| Crystal | Space group | Method | Permittivity at 633 nm (ε2) |
|---|---|---|---|
| Li2Hf9Ni7Rh8 | Cmcm | ML-r2SCAN | 20.6 |
| PtOs2Pd | Pmm2, orthorhombic | ML-r2SCAN | 35.7 |